Predictions of a model fitted to DFT for possibly hypothetical materials (not calculations).

With ML-r2SCAN meta-GGA, we obtain for Cu₃PdTi₈ (P4/mmm) an interband ε2 at 0.75 eV of 46.

Calculations on Mg₂GeSiAs₄ (I-4) with ML-r²SCAN+rVV10 and r²SCAN yield an electron Fröhlich coupling constant of 0.19.